# Output of a DFT surrogate for known or invented materials (not first-principles results)

Calculations on rhombohedral Au₄GeP in #160 with ML-r2SCAN meta-GGA yield a minimum plasma frequency of 4.09 eV.
With ML-r2SCAN meta-GGA, we obtain for orthorhombic Fe₂₄ZnGe₃ in #38 a minimum plasma frequency of 3.66 eV.
Calculations on La2CoPt3P4 in P-4m2 with ML-r2SCAN meta-GGA yield a minimum plasma frequency of 1.93 eV.
Calculations on hexagonal Ga₂Zr₆B in #189 with ML-r2SCAN meta-GGA yield a minimum plasma frequency of 2.17 eV.
Calculations on tetragonal AuNbTiHf in #99 with ML-r2SCAN meta-GGA yield a minimum plasma frequency of 4.24 eV.
Calculations on orthorhombic CuGa₅In₄Ca in #25 with ML-r2SCAN meta-GGA yield a minimum plasma frequency of 4.61 eV.
With ML-r2SCAN meta-GGA, we obtain for orthorhombic Bi₂Sc₅Sr in #71 a minimum plasma frequency of 1.46 eV.
With ML-r2SCAN meta-GGA, we obtain for trigonal Sc₃Fe₂Ge in #164 a minimum plasma frequency of 2.48 eV.
With ML-r2SCAN meta-GGA, we obtain for orthorhombic Al₄Pt₂Zr in #62 a minimum plasma frequency of 1.93 eV.
Calculations on orthorhombic Cu₂MgY₆ in #71 with ML-r2SCAN meta-GGA yield a minimum plasma frequency of 1.35 eV.
Calculations on trigonal Ga₂ZnAu₂ in #164 with ML-r2SCAN meta-GGA yield a minimum plasma frequency of 5.55 eV.
With ML-r2SCAN meta-GGA, we obtain for orthorhombic MoFeSi in #74 a minimum plasma frequency of 2.28 eV.